ML estimates for possibly hypothetical materials (not simulated directly).

[ML-r²SCAN] F6Fe4O9Si2Ti (space group Cmcm): static dielectric constant = 12.4